{"formula": "HfNb4O8", "sg": "P63/mmc, hexagonal", "xc": "ML-r2SCAN + SOC", "spin splitting ΔEVB [meV]": 0.0}
{"formula": "LuRh3C", "sg": "Pm-3m", "xc": "ML-r2SCAN", "imaginary part of the interband dielectric function at 0.75 eV": 28}
{"formula": "Ba3Li5Ca2P5O20", "sg": "P21", "xc": "ML-r2SCAN", "electron polaron binding energy [meV]": 187}
{"formula": "Sr5Ta4O15", "sg": "P-3c1, trigonal", "xc": "ML-r2SCAN", "ionic dielectric constant": 35}
{"formula": "Na2HfBr6", "sg": "R-3, rhombohedral", "case": "at 300 K", "xc": "ML-r2SCAN+rVV10", "heat-capacity-weighted mean anharmonic linewidth relative to frequency (%)": 5.1}
{"formula": "Ba3SrY2As2O12", "sg": "R3, rhombohedral", "xc": "ML-r2SCAN shifted to the HSE06 gap", "refractive index at 589 nm for light polarized along c": 1.9}
{"formula": "BaMg(CN2)2", "sg": "Pbca, orthorhombic", "xc": "ML-r2SCAN shifted to the HSE06 gap", "long-wavelength refractive index": 1.9}
{"formula": "MnCd3Cl2F6", "sg": "I-4m2, tetragonal", "xc": "ML-r2SCAN+rVV10", "energy separation between the two highest valence bands [eV]": 0.16}
{"formula": "Pt3Ba2Se2", "sg": "Cmcm, orthorhombic", "xc": "ML-r2SCAN+rVV10", "crystal density [g/cm³]": 10}
{"formula": "RuAuZn2", "sg": "Cmmm, orthorhombic", "xc": "ML-r2SCAN", "B/G": 2.6}
{"formula": "Ga17H10ClN3O2", "sg": "P-1, triclinic", "xc": "ML-r2SCAN+rVV10 shifted to the HSE06 gap", "direct-transition absorption onset at α = 1 × 10⁴ cm⁻¹ [eV]": 1.6}
{"formula": "Na2La2Cu(BO3)3", "sg": "Amm2, orthorhombic", "xc": "ML-r2SCAN", "elastic modulus (E) [GPa]": 104}